Q: What does ML-HSE give for the N_O defect in Gd3Ge4LuO14 [R-3m, no. 166] (remark: further charges may be stable)?
A: The transition level ε(-1/0) measured from the VBM is 2.00 eV.

Q: What does ML-HSE give for interstitial O in Fe2W3O12 [Pbcn] (remark: further charges may be stable)?
A: The transition level ε(0/+1) measured from the VBM is 1.23 eV.

Q: What does ML-r²SCAN give for the (113) surface of SrCa2YPd [P4/mmm]?
A: The surface energy is 0.63 J m⁻².

Q: What does ML-r²SCAN with HSE06 band edges give for the ScGa/CdTe(110) interface (remark: this method failed a lab check)?
A: The Schottky barrier height for electrons is -0.08 eV.